Machine-learning estimates, not calculations

## hexagonal TaSi₂(0001) on a rock-salt PaAs(100) substrate
estimated r2SCAN+rVV10 results
ideal work of separation (W_sep): 2.99 J/m²

## Fd-3m YIr2(111) on Fm-3m Cu(111)
estimated r2SCAN+rVV10 results
ideal work of separation (W_sep): 3.11 J/m²

## cubic Pd₁₃Te₃(100) on a NaCl-type HoS(100) substrate
estimated r2SCAN+rVV10 results
ideal work of separation (W_sep): 2.19 J/m²

## hexagonal Dy(101̄0) on a cubic BeSe(100) substrate
estimated r2SCAN+rVV10 results
remark: this method failed a lab check: work of separation
ideal work of separation (W_sep): 2.01 J/m²

## fluorite-type NiSi₂(110) on a cubic Laves phase ZrW₂(111) substrate
estimated r2SCAN+rVV10 results
ideal work of separation (W_sep): 4.46 J/m²

## orthorhombic Pt₃Ge₂(100) on a TiSi₂(021) [Cmcm] substrate
estimated r2SCAN+rVV10 results
ideal work of separation (W_sep): 3.13 J/m²

## Pbcn Mo2C(010) on C2/m Nb6C5(11-1)
estimated r2SCAN+rVV10 results
ideal work of separation (W_sep): 4.66 J/m²

## In(101) bonded to SnO(001)
estimated r2SCAN+rVV10 results
remark: this method failed a lab check: a work of adhesion's change between two substrates
separation work: 0.36 J/m²